These calculated values have been blurred a little, so none is exact

Formula & Symmetry & System & Functional & Result \\
\hline
α-Al2O3 & - & substitutional C on the O sublattice & approximate HSE06 & 0/-1 thermodynamic level (from VBM) 3.59 eV \\
4H-SiC & P63mc & vanadium (V, which isn't a vacancy) on Si's site next to a vacancy of C & approximate HSE06 hybrid DFT & transition level above valence band (+2/+1) -0.06 eV \\
monoclinic HfO2 & P21/c & Zr on Hf's site next to interstitial H & approximate HSE06 & ε(+1/-1) − E_V 3.43 eV \\
diamond cubic Si & - & complex of substitutional Sb on the Si sublattice and a Si_i interstitial & approximate HSE06 & defect-pair binding energy for Sb_Si(+1) + Si_i(+2) → Sb_Si–Si_i(+3) -0.63 eV \\